## BiAsS3 (P21/m)
ML-r2SCAN+SOC results
r2SCAN gap with the coupling: 0.57 eV